Calculated results with some random noise added

2H-MoS2 (P63/mmc), Cl on S's site next to a vacancy of Mo / approximate HSE06 hybrid DFT / pair binding energy (positive if bound) for Cl(S) (q = +1) + V(Mo) (q = -2) -> (Cl(S)–V(Mo)) (q = -1): 1.99 eV
α-quartz SiO₂ (P3₂21), complex formed by an interstitial Li atom and Sn at the Si position / approximate HSE06 hybrid DFT / pair binding energy (positive if bound) for Sn(Si) (q = -1) + Liᵢ (q = +1) -> (Sn(Si)–Liᵢ) (q = 0): 1.85 eV
HfZrO4 (Pc), F on O's site next to N on O's site, an ordered alloy / approximate HSE06 hybrid DFT / pair binding energy (positive if bound) for F(O) (q = 0) + N(O) (q = -1) -> (F(O)–N(O)) (q = -1): 0.27 eV
diamond cubic Si (Fd-3m), C on Si's site next to a vacancy of Si / approximate HSE06 hybrid DFT / pair binding energy (positive if bound) for C(Si) (q = 0) + V(Si) (q = 0) -> (C(Si)–V(Si)) (q = 0): 0.2 eV
4H-SiC, complex formed by a vacancy on the Si sublattice and a vacancy on the Si sublattice / approximate HSE06 hybrid DFT (remark: v_Si–v_Si(-1) can rearrange into a lower defect; the host may rearrange around v_Si–v_Si(-1); v_Si can rearrange into a lower defect) / pair binding energy (positive if bound) for V(Si) (q = -1) + V(Si) (q = 0) -> (V(Si)–V(Si)) (q = -1): 0.78 eV
baddeleyite-type HfO₂, complex formed by a vacancy on the O sublattice and Zr at the Hf position / approximate HSE06 hybrid DFT / pair binding energy (positive if bound) for Zr(Hf) (q = 0) + V(O) (q = +2) -> (Zr(Hf)–V(O)) (q = +2): 0.23 eV
cubic diamond (C), complex formed by a substitutional Si dopant and a substitutional B dopant / approximate HSE06 hybrid DFT / pair binding energy (positive if bound) for B(C) (q = -1) + Si(C) (q = 0) + h⁺ -> (B(C)–Si(C)) (q = 0): 0.37 eV
Si₂N₂O (Cmc2₁), complex formed by a vacancy on the Si sublattice and a vacancy on the N sublattice / approximate HSE06 hybrid DFT (remark: v_N–v_Si can rearrange into a lower defect; v_N can rearrange into a lower defect; a lower state of v_Si(+1) may be missing; v_Si can rearrange into a lower defect) / pair binding energy (positive if bound) for V(N) (q = +1) + V(Si) (q = +1) -> (V(N)–V(Si)) (q = +2): 1.93 eV